ML estimates for real and hypothetical materials.

1L WSSe (S side down) in contact with Td-WTe<sub>2</sub>; ML-r2SCAN+rVV10; ideal work of separation (unrelaxed) 0.3 J/m^2